Machine-learning estimates, not calculations

Crystal & System & Method & E$_{bind}$ (isolated defects minus complex) for N$_{\mathrm{O}}^{4+}$ + Re$_{\mathrm{Hf}}^{3+}$ -> (N$_{\mathrm{O}}$–Re$_{\mathrm{Hf}}$)$^{7+}$ [eV] \\
\hline
m-hafnium dioxide & N-Re pair (N$_{\mathrm{O}}$–Re$_{\mathrm{Hf}}$) & estimated HSE06 & -2.28 \\